Q: What does ML-DFT-r2SCAN give for Ca6BAs5O20 in P-4, no. 81?
A: The electron effective mass in the ab plane is 0.55 m_0.

Task: estimate the ML-r2SCAN+rVV10 result for SrPa2Se6 in P-31m.
Answer: electron effective mass in the ab plane 14.8 m_0

Task: estimate the ML-r2SCAN+U result for the magnesium manganese oxide MgMn3O7 in R-3, no. 148.
Answer: electron effective mass in the ab plane 1.72 m_0

Task: estimate the ML-DFT-r2SCAN result for Y2BaK7B15O30 in R32, no. 155.
Answer: electron effective mass in the ab plane 0.70 m_0

Q: What does ML-r2SCAN+U give for InCdU2Rb2Br12 in P312, no. 149?
A: The electron effective mass in the ab plane is 26.4 m_0.

Q: What does ML-r2SCAN+rVV10 give for Ca2Rb2SbAs in P3m1, no. 156?
A: The electron effective mass in the ab plane is 0.266 m_0.

Q: What does ML-r2SCAN+rVV10 give for Gd2H2BrCl3 in P3m1, no. 156?
A: The electron effective mass in the ab plane is 30 m_0.

Q: What does ML-r2SCAN+rVV10 give for MgTl2SiSe4 in R-3m, no. 166?
A: The electron effective mass in the ab plane is 0.38 m_0.

Q: What does ML-DFT-r2SCAN give for the barium tin hafnium sulfide Ba3SnHf2S9 in P-3m1, no. 164?
A: The electron effective mass in the ab plane is 0.229 m_0.

Task: estimate the ML-r2SCAN+rVV10 result for TlRbB2Cl8 in R-3, no. 148.
Answer: electron effective mass in the ab plane 1.37 m_0

Q: What does ML-r2SCAN+rVV10 give for TlHgTeI in P3m1, no. 156?
A: The electron effective mass in the ab plane is 0.32 m_0.

Q: What does ML-DFT-r2SCAN give for the yttrium nickel tin sulfide Y6NiSn2S14 in P3, no. 143?
A: The electron effective mass in the ab plane is 10.8 m_0.

Task: estimate the ML-DFT-r2SCAN result for SrZrTeO6 in P312.
Answer: electron effective mass in the ab plane 0.55 m_0

Q: What does ML-DFT-r2SCAN give for MgCeAsO in R-3m, no. 166?
A: The electron effective mass in the ab plane is 3.8 m_0.

Q: What does ML-r2SCAN+rVV10 give for Cs4TeS in P4/mmm?
A: The electron effective mass in the ab plane is 0.38 m_0.

Q: What does ML-r2SCAN+rVV10 give for Ra2PCl in R-3m, no. 166?
A: The electron effective mass in the ab plane is 0.48 m_0.

Q: What does ML-DFT-r2SCAN give for Ca6N3BrCl2 in P-3m1, no. 164?
A: The electron effective mass in the ab plane is 0.58 m_0.

Q: What does ML-DFT-r2SCAN give for TmCaClO6 in P-31c, no. 163?
A: The electron effective mass in the ab plane is 0.95 m_0.

Task: estimate the ML-r2SCAN+rVV10 result for LiK5S2Te in P4/mmm, no. 123.
Answer: electron effective mass in the ab plane 0.41 m_0

Q: What does ML-r2SCAN+rVV10 give for GdPoI in P4/nmm?
A: The electron effective mass in the ab plane is 0.57 m_0.

Q: What does ML-DFT-r2SCAN give for CsYCu2F8 in P3?
A: The electron effective mass in the ab plane is 20.1 m_0.

Task: estimate the ML-r2SCAN+U+rVV10 result for TlCuCoCl4 in I-4.
Answer: electron effective mass in the ab plane 19.3 m_0

Q: What does ML-DFT-r2SCAN give for PaSe2O8F in R-3c, no. 167?
A: The electron effective mass in the ab plane is 19.0 m_0.

Task: estimate the ML-DFT-r2SCAN result for Al3Ra3B3Br2Cl4O9 in I4mm, no. 107.
Answer: electron effective mass in the ab plane 0.48 m_0